| Formula | Space group | System | Theory | Remark | Result |
|---|---|---|---|---|---|
| P63/mcm Y5Si3(10-10) on Pm-3m KMgF3(100) | - | - | ML-r2SCAN+rVV10 | this method failed a lab check | work of separation 0.93 J/m² |
| Sr<sub>2</sub>MgOS<sub>2</sub>(116) slab | I-4m2 | - | ML-r2SCAN+rVV10 | - | ionisation energy 4.44 eV |
| In<sub>2</sub>CuAgS<sub>4</sub> | I-42m | magnesium incorporated on the copper sublattice (Mg<sub>Cu</sub>) | ML-r2SCAN with HSE06 band edges | further charges may be stable | donor level (+1/0) above E<sub>v</sub> 1.03 eV |
| BaCuCS<sub>3</sub>F<sub>2</sub> | Pbcm | - | ML-r2SCAN | - | CBM effective mass 6.2 mₑ |
| PtAl<sub>2</sub> contact on AlGaN<sub>2</sub>(10-10) | - | - | ML-r2SCAN with HSE06 band edges | this method failed a lab check | Schottky barrier height for electrons 1.92 eV |
| AlZn<sub>5</sub>Li<sub>2</sub>(031) slab | Pbam | - | ML-r2SCAN | - | surface energy 0.84 J/m² |
| ZnAg<sub>2</sub>SiSeS<sub>3</sub> | Cm | hydrogen at an interstitial site (H<sub>i</sub>), in the growth that favours it most | ML-r2SCAN+rVV10 with HSE06 band edges | further charges may be stable | defect formation energy E^f for a mid-gap Fermi level 1.66 eV |
| InAg<sub>2</sub>Ga<sub>4</sub> | R-3m | - | ML-r2SCAN | - | formation energy from the elements 0.09 eV per atom |
| AlAs–In<sub>0.125</sub>Al<sub>0.3125</sub>Ga<sub>0.5625</sub>As heterointerface (substrate: Ge(110)) | - | - | ML-HSE06 + SOC | this method failed a lab check | conduction band lineup (In<sub>0.125</sub>Al<sub>0.3125</sub>Ga<sub>0.5625</sub>As measured from AlAs) 0.09 eV |
| amorphous In<sub>21</sub>Ge<sub>14</sub>Te<sub>65</sub> | - | - | ML-r2SCAN with HSE06's shift | a learned potential made the glass; this method failed a lab check | predicted band gap energy by the Tauc method 0.67 eV |
| MnAu<sub>3</sub>Cl<sub>6</sub>O<sub>18</sub> | P-1 | - | ML-r2SCAN | - | predicted bandgap 0.60 eV |
| Pm-3m TbHg(110)/Fm-3m Cs<sub>2</sub>ZrCl<sub>6</sub>(111) junction | - | - | ML-r2SCAN+rVV10 | this method failed a lab check | work of separation 0.50 J/m² |
| MgSe/Al0.9375Ga0.0625As0.9375P0.0625 on GaAs(110) | - | - | ML-HSE06 + SOC | this method failed a lab check | valence band lineup (MgSe measured from Al<sub>0.9375</sub>Ga<sub>0.0625</sub>As<sub>0.9375</sub>P<sub>0.0625</sub>) -1.44 eV |
| MgZr(BO3)2 | R-3 | - | ML-r2SCAN | - | ion-clamped dielectric constant (r²SCAN) 3.39 |
| TaS<sub>2</sub> contact on Si(110), with Sc segregated at the interface | - | - | ML-r2SCAN | - | energy per unit interface area -0.02 J/m² |
| Rb<sub>2</sub>SrTe<sub>2</sub>O<sub>6</sub>(01-12) slab | R-3m | - | ML-r2SCAN+rVV10 | - | ionisation energy 5.10 eV |
| Rh<sub>4</sub>Ir<sub>12</sub>Zn<sub>3</sub>Mn<sub>12</sub>Mg | C2 | - | ML-r2SCAN | - | plasma frequency ω<sub>p</sub> 2.40 eV |
| V<sub>2</sub>In<sub>2</sub>O<sub>7</sub> | P-1 | - | ML-HSE06 | - | ε<sub>inf</sub> 5.09 |
| MgGaSb3 | I41/a | - | ML-HSE06 | - | predicted bandgap 0.74 eV |
| HfAg<sub>2</sub>Te<sub>2</sub>O | C2/m | - | ML-r2SCAN | - | hole effective mass 0.45 mₑ |
| V3Rh on 4H-SiC(000-1) | - | - | ML-r2SCAN | - | energy per unit interface area 1.74 J/m² |
| ZrNi contact on GaSb(110) | - | - | ML-r2SCAN | - | energy per unit interface area 0.14 J/m² |
| CoFeAs<sub>2</sub>Se<sub>8</sub> | R3 | - | ML-HSE06 | - | predicted bandgap 0.50 eV |
| CuZn(110)–Hf-ended orthorhombic perovskite-type SrHfO<sub>3</sub>(101) interface | - | - | ML-r2SCAN+rVV10 with HSE06 band edges | - | Schottky barrier height for electrons 2.70 eV |